Machine-learning estimates, not calculations

| formula | theory | W_sep [J/m^2] |
|---|---|---|
| tetragonal Hf₃Si₂ (110) on a fcc Al (111) substrate | estimated r2SCAN+rVV10 | 3.54 |
| C2/m TaTe2(20-1) on Fm-3m ScS(100) | estimated r2SCAN+rVV10 | 0.69 |
| Fm-3m ZrN(100) on P6/mmm LaZn5(0001) | estimated r2SCAN+rVV10 | 1.78 |
| I4/mmm SrGa4(101) on I4/mmm MoSi2(001) | estimated r2SCAN+rVV10 | 1.92 |